Estimates, from a fitted model

Columns: ML-estimated thermal conductivity k [W/(m K)]; ML-estimated hardness H [gigapascals]; ML-estimated bulk modulus B [GPa]; ML-estimated highest Γ-point phonon frequency [THz]; ML-estimated volume per atom [Å³/atom]
Zn(CrTe2)2 2.21 2.6 57 7.53 25.9
rhombohedral Mn₁.₇₇Cd₁.₂₃SO₆ (R3̄) 2.31 3.7 81 32.7 12.97
KYZrS₄ 2.03 2.5 41.9 11.3 26.1
AlCs₁₀N₂SBr₅ 0.403 0.9 13.9 13.7 39.2
AlNiSi 67 9 148 10.5 13.73
rhombohedral Na₂HfSO₆ (R3) 1.99 3.6 75 35.1 12.76
PrSbS₂O 1.71 2.1 60 14.8 21.5
ZnSbS₃ 1.11 1.6 30.6 11.1 22.8
Cu₀.₅₁Ag₀.₄₉FeS₂ 5.8 1.6 67 10.8 19.40
Cu₃NbS₃.₃₅Te₀.₆₅ 2.57 3.7 42.5 12.9 21.2
In2NiSe4 2.41 2.0 36.0 7.96 24.7
InCN₂ 7.7 4.5 75 64.7 14.03
Zn₀.₃₄Cd₂.₆₆P₂ 2.11 2.5 65 9.21 22.4
cubic AgBS₂ (Fm3̄m) 1.41 2.4 47.3 24.2 17.85
MnSi2 10.3 12 152 14.4 12.21
Ba₇I₂F₁₂ 1.94 1.5 47.5 10.1 21.6
Fe₀.₆₅Ni₀.₃₅Se 2.56 2.1 56 8.00 17.35
AlIn₂Ga₃N₆ 15.8 12 169 22.1 12.50
Nb₂NiSe₆ 3.92 2.8 49.1 9.19 20.8
monoclinic LaNdMoO₆ (P2₁/c) 2.15 5.0 101 25.9 14.48
Co₃OSn 10.7 6.6 159 13.2 12.03
Si3PdP4 9.0 8 109 15.6 17.94
V₂PdSe₆ 4.67 2.0 41.9 9.51 20.4
Li₂ZnV₂O₇ 2.27 5.1 60 27.8 12.08